{"formula": "Xe(100) (Fm-3m) on a ScNbO4(010) (P2/c) substrate", "xc": "ML-r2SCAN+rVV10", "remark": "this method failed a lab check", "work of separation per unit area [J m-2]": 0.2}
{"formula": "Ba3Hg6I16Li6", "sg": "P21", "xc": "ML-r2SCAN+rVV10", "bulk modulus [GPa]": 16}
{"formula": "Ba5Ca2", "sg": "C2/c", "xc": "ML-DFT-r2SCAN", "free-carrier plasma frequency [eV]": 1.1}
{"formula": "Be3P2 (beryllium phosphide)", "sg": "Pnma", "xc": "ML-r2SCAN, without spin-orbit coupling, over all directions", "m_e* [m_0]": 0.4}
{"formula": "Al8GeO14", "sg": "Pmc21", "xc": "ML-r2SCAN+rVV10", "isotopically pure average lattice thermal conductivity at 300 K (r2SCAN, BTE) [W/m·K]": 16}
{"formula": "CuAu(101) bonded to rutile-structured MgF2(100)", "xc": "ML-r2SCAN+rVV10 with HSE06 band edges", "Schottky barrier Φ_n [eV]": 3.0}
{"formula": "O5Sc2Sn (100)", "sg": "Amm2", "case": "from the bulk band edges", "xc": "ML-DFT-r2SCAN", "ionisation energy [eV]": 6.4}
{"formula": "PbS(100) (Fm-3m) on a CuNbO3(110) (C2/m) substrate", "xc": "ML-r2SCAN+rVV10", "remark": "this method failed a lab check", "work of separation per unit area [J m-2]": 0.6}